# Properties predicted by machine learning for possibly hypothetical materials (not simulated directly)

We ran ML-r²SCAN on the Cu_Zn + Zn_Cu antisite pair in cubic ScCuZnIn in F-43m, no. 216 (charge: 0) and found that its antisite pair formation energy (nearby sites) is 0.1 eV.
We ran ML-r²SCAN on Ga in dilute solid solution in bcc antimony and found that its heat of solution with respect to the pure elemental solute is 0.1 eV.
When amorphous Sc29P9S33Te29 is calculated with ML-r2SCAN+rVV10 (remark: a learned potential made the glass), the Young's modulus of elasticity is 36 GPa.
We ran ML-r²SCAN on the (11-20) surface of Ac3La4YO12 in P3m1 (from the bulk band edges) and found that its ionization energy is 4.3 eV.
When hexagonal RbNbSe2 in P63/mmc, no. 194 is calculated with ML-evGW0, the predicted energy gap is 1.2 eV.
We ran an ML model of a dielectric-dependent hybrid with spin–orbit coupling on the LaAlxY1−xO3 (x = 0.75)/K0.5Ag0.5Ta0.5Sb0.5O3 interface, strained to SrTiO3 (001) (remark: this method failed a lab check) and found that its VBM of LaAl0.75Y0.25O3 relative to K0.5Ag0.5Ta0.5Sb0.5O3 is 0.0 eV.
When Ru(0001) on Ti5Si3(10−10) (Mn5Si3 structure) is calculated with ML-r2SCAN+rVV10 (remark: this method failed a lab check), the interfacial cleavage energy is 5.0 J/m2.
When SrHfO3/BaHf0.75Ti0.25O3 on SrTiO3(001) is calculated with an ML model of a dielectric-dependent hybrid with spin–orbit coupling (remark: this method failed a lab check), the VBM of SrHfO3 relative to BaHf0.75Ti0.25O3 is -0.2 eV.
We ran ML-r²SCAN on a neutral vacancy on the As sublattice (V_As) in tetragonal CaPd2As2 in I4/mmm, no. 139 (As-rich) and found that its E_f is 1.5 eV.
When hexagonal BaCoSi7Bi7S23 in P63, no. 173 is calculated with ML-r²SCAN, the predicted energy gap is 1.1 eV.
When monolayer phosphorene on Ru(10-11) is calculated with ML-r2SCAN+rVV10, the unrelaxed interfacial cleavage energy is 4.9 J/m2.
We ran ML-r²SCAN on NbMoGe4 in C2/m and found that its K0 is 167 GPa.
We ran ML-r²SCAN on the (011) face of orthorhombic SiSnTe2Pb2 in Pnma, no. 62 and found that its ionization energy is 4.4 eV.
When CsKPuS3 in Cmcm is calculated with ML-r2SCAN+rVV10, the me* is 8 mₑ.
We ran ML-r²SCAN on the Co_Se + Se_Co antisite pair in rhombohedral Co3Se2 in R32, no. 155 (charge: 0) and found that its antisite pair formation energy (nearby sites) is 4.9 eV.
When amorphous 57.5La2O3–42.5BaO (mol%) is calculated with ML-r2SCAN+rVV10 (remark: a learned potential made the glass), the density ρ is 5.9 g cm⁻³.
We ran ML-r2SCAN+rVV10 with HSE06 band edges on S-site P (P_S) in monoclinic zirconium trisulfide in P21/m, no. 11 (remark: further charges may be stable) and found that its acceptor ionization energy (0/−1) is 1.3 eV.
When GaSe monolayer on an Ag(111) electrode is calculated with ML-r2SCAN+rVV10 with HSE06 band edges (remark: this method failed a lab check), the φBn is 0.6 eV.
When orthorhombic AgAl3As2Te2 in Cmm2, no. 35 is calculated with ML-r²SCAN, the static dielectric constant κ is 10.
When Y on the Ba site (Y_Ba) in monoclinic BaY2Hf4Te12 in C2/m, no. 12 (growth conditions giving the lowest defect formation energy) is calculated with ML-r2SCAN with HSE06 band edges (remark: further charges may be stable), the defect formation energy E^f for a mid-gap Fermi level is 0.4 eV.
We ran ML-HSE on LaCoSeO6 in P312 and found that its predicted energy gap is 4.3 eV.
We ran ML-HSE on amorphous 60.1SiO2–21.7Al2O3–18.2La2O3 (mol%) (remark: a learned potential made the glass) and found that its predicted bandgap with tail states is 5.7 eV.
We ran ML-r²SCAN on the (001) surface of LiBaCl3 in Pnma and found that its surface energy σ is 0.3 J/m2.
When the In0.5Al0.25Ga0.25P/AlAs1−xPx (x = 0.875) interface, strained to Ge (110) is calculated with ML-HSE06 with spin–orbit coupling (remark: this method failed a lab check), the VBM of In0.5Al0.25Ga0.25P relative to AlAs0.125P0.875 is 0.2 eV.